These calculated values have been blurred a little, so none is exact

At the approximate HSE06 level, the Be-on-Si substitution and the Ga-on-Si substitution side by side in 4H-SiC [P63mc] shows a binding energy (positive if they attract) (Be_Si(0) + Ga_Si(-1) → Be_Si–Ga_Si(-1)) of -0.1 eV. At the approximate HSE06 level, substitutional Ga on the Al sublattice paired with an extra, interstitial H atom in α-Al2O3 shows a binding energy with the Fermi level at the valence band's top of -0.1 eV. At the approximate HSE06 level, the nearest-neighbour pair of a single H interstitial and the Sc_Mg substitutional defect in rock-salt MgO shows an equilibrium binding energy at the valence band's top of -0.07 eV. At the approximate r2SCAN level, interstitially diffusing Ta with charge +5 in ZrSiO4 (zircon-type) shows a diffusion barrier (along [0 0 1]) of 1.52 eV. According to approximate r2SCAN, Cr migration by the vacancy mechanism in TaC [Fm-3m] (rock-salt, on Ta's site, paired with a vacancy of Ta) (remark: The lowest form has the vacancy as far from the guest as the definition allows, so they may repel, and be kept together only by the definition) has an energy barrier for diffusion (excluding formation) (in all three dimensions) of 5.34 eV. According to approximate HSE06, the silicon vacancy beside a Ge_Si substitution in diamond cubic Si [Fd-3m] (remark: the host may rearrange around Ge_Si–v_Si(-2); the host may rearrange around v_Si(-2)) has a binding energy (Fermi level at the conduction band's bottom) of 0.19 eV. At the approximate HSE06 level, C substituting for O paired with Zr at a site normally held by Si at nearest-neighbour distance in α-quartz SiO2 [P3221] (remark: C_O–Zr_Si(+4) has rearranged away from the named sites; C_O–Zr_Si(+4) may not be converged; C_O–Zr_Si(+3) has rearranged away from the named sites; C_O–Zr_Si(+3) may not be converged; the host may rearrange around C_O–Zr_Si(+4); a lower state of C_O–Zr_Si(+4) may be missing) shows a E(+4/+3) − E_VBM of 0.57 eV. At the approximate r2SCAN level, H in interstitial configuration carrying total charge +1 in anatase TiO2 shows a rate-limiting migration barrier (within the (0 0 1) plane) of 0.71 eV. At the approximate r2SCAN level, Hf migration by the interstitial mechanism in AlN [P63mc] (wurtzite, charge +4) (remark: In r2SCAN a form with the displaced host atom further from the guest, or the host further rearranged, lies up to 0.6 eV below the lowest compact form) shows an activation energy for migration (within the (0 0 1) plane) of 1.84 eV. According to approximate HSE06, the H interstitial with substitutional P on the Si site as its nearest neighbour in orthorhombic Si2N2O has a E(0/-2) − E_VBM of 5.28 eV. At the approximate HSE06 level, the interstitial Pd atom in the +2 charge state in LiTaO3 (rhombohedral, unpaired electrons: 2) (remark: If the spin changes on the way, to 0 unpaired electrons, the barrier in r2SCAN could be as low as 1.75 eV; If the spin changes on the way, to 0 unpaired electrons, the barrier in HSE06 could be as low as 1.71 eV) shows an energy barrier for diffusion (excluding formation) (in all three dimensions) of 1.91 eV. At the approximate HSE06 level, a nearest-neighbor pair of the In vacancy and Sn in place of one In atom in zinc-blende InP [F-43m] (remark: Sn_In–v_In(0) can rearrange into a lower defect; Sn_In–v_In can rearrange into a lower defect; v_In(0) can rearrange into a lower defect; the host may rearrange around v_In(0); v_In can rearrange into a lower defect) shows a binding energy in the neutral charge state of 0.85 eV. At the approximate HSE06 level, the C_O-Zr_Ga complex in β-Ga2O3 (remark: C_O–Zr_Ga(+4) has rearranged away from the named sites; C_O–Zr_Ga(+4) may not be converged) shows a +4/+1 charge-state transition energy above the VBM of 1.21 eV. At the approximate HSE06 level, the nearest-neighbour pair of one As atom in place of a host Ge atom and the Si_Ge substitutional defect in argutite (GeO2) shows a charge-neutral pair binding energy of 0.1 eV. At the approximate HSE06 level, the Hf monovacancy as a nearest neighbour of Sn substituting for Hf in monoclinic HfO2 (remark: the host may rearrange around Sn_Hf–v_Hf(-2); Sn_Hf–v_Hf can rearrange into a lower defect; the host may rearrange around v_Hf(-2)) shows an energy lowering upon pairing, Sn_Hf(0) + v_Hf(-2) → Sn_Hf–v_Hf(-2) of 0.06 eV. At the approximate HSE06 level, Sr on La's site next to a vacancy of La in rhombohedral LaAlO3 [R-3c] (remark: Sr_La–v_La(0) has rearranged away from the named sites; the host may rearrange around Sr_La–v_La(0)) shows a binding energy (positive if they attract) (between neutral defects) of 1.37 eV. According to approximate HSE06, the C_O-F_O pair in baddeleyite (ZrO2) (remark: C_O–F_O(+7) may not be converged) has a thermodynamic +7/+5 level above the valence band of 1.9 eV. According to approximate HSE06, N at a B site in bulk hexagonal BN (remark: the host may rearrange around N_B(-1)) has a 0/-1 ionization level above the VBM of 5.13 eV. At the approximate r2SCAN level, the +3 state of the interstitial Mo atom in SnO2 [P42/mnm] (rutile, unpaired electrons: 3) (remark: At the lowest form or the saddle a carrier is only weakly bound, and spreads over much of the supercell; If the spin changes on the way, to 1 unpaired electrons, the barrier in r2SCAN could be as low as 1.38 eV; If the spin changes on the way, to 1 unpaired electrons, the barrier in HSE06 could be as low as 1.51 eV) shows an energy barrier for diffusion (excluding formation) (along [1 0 0]) of 2.02 eV. At the approximate HSE06 level, the F_O-Hf_In complex in bixbyite In2O3 shows a binding energy for all-neutral constituents of -0.33 eV. According to approximate HSE06, interstitial Sn diffusion in Y2O3 [Ia-3] (bixbyite, charge +4) has a migration energy (in all three dimensions) of 1.73 eV. According to approximate r2SCAN, In(i) [+1] in Y3Al5O12 [Ia-3d] (garnet) has a rate-limiting migration barrier (in all three dimensions) of 0.32 eV. At the approximate HSE06 level, Ge on La's site next to interstitial O in hexagonal La2O3 shows a E(+1/-1) − E_VBM of 1.57 eV. According to approximate HSE06, a complex of yttrium at a hafnium site and yttrium replacing a hafnium atom in HfZrO4 [Pc] (an ordered alloy) (remark: the host may rearrange around Y_Hf–Y_Hf(+1); the host may rearrange around Y_Hf(+1)) has a fixed-charge binding energy for Y_Hf(0) + Y_Hf(+1) → Y_Hf–Y_Hf(+1) of 0.1 eV. According to approximate HSE06, F on N's site next to interstitial H in wurtzite GaN [P63mc] has a binding energy in the neutral charge state of 2.17 eV. According to approximate HSE06, Al occupying one Si site adjacent to one F atom in place of a host O atom in hafnon, HfSiO4 has a ε(+1/0) − E_V of 0.47 eV. At the approximate HSE06 level, the +1 state of the Fe interstitial in bulk 2H-WS2 (unpaired electrons: 3) shows a diffusion barrier (within the (0 0 1) plane) of 0.67 eV. According to approximate r2SCAN, Zn atom at an interstitial site in the +2 charge state in C (diamond-cubic) has a migration enthalpy (in all three dimensions) of 1.28 eV. According to approximate HSE06, Mg substituting for Ga next to S replacing an As atom in zinc-blende GaAs [F-43m] has a binding energy with the Fermi level at the valence band's top of 0.52 eV. According to approximate HSE06, the N_O-V_O complex in InGaZnO4 [P2/m] (an ordered alloy) has an energy released by the reaction N_O(-1) + v_O(0) → N_O–v_O(-1) of 0.6 eV. According to approximate HSE06, interstitial hydrogen beside selenium at a sulfur site in 2H-MoS2 has a reaction energy gain for Se_S(0) + H_i(-1) → Se_S–H_i(-1) of 0.38 eV. According to approximate r2SCAN, the Au_Cu–V_Cu complex in fcc Cu has a migration energy (in all three dimensions) of 0.58 eV.